Approximate values from a learned model for known or invented materials (not calculations):

Within ML-r2SCAN+rVV10 shifted to the HSE06 gap, V₆Sr₁₀O₂₅ [P6̄] is found to have a η_max of an ideal 0.5 μm thick solar cell (direct transitions only) of 0.1 %.

RbCeS₂O₈ [P3̄] was studied in ML-r2SCAN+U shifted to the HSE06 gap, where its refractive index at 589 nm (E ⊥ c) equals 1.55.

W₃Hg₂Cu₃Al₁₀Mg [P6₃/mmc] was studied in ML-DFT (r2SCAN), where its imaginary part of the interband dielectric function at 1.25 eV equals 29.1.

TbGeSe₃ [R3̄] was studied in ML-r2SCAN+rVV10 (remark: 4f levels left out), where its predicted smallest direct gap equals 1.77 eV.